Predictions of a model fitted to DFT

formula & functional & remark & ΔE_c (Sc₁O₁.₀₉N₀.₂₇ relative to 3C-SiC) [eV] \\
\hline
3C-SiC covered by ScO₁.₀₉N₀.₂₇ & ML-r2SCAN with hybrid band edges & a learned potential made the glass; this method failed a lab check & 2.0 \\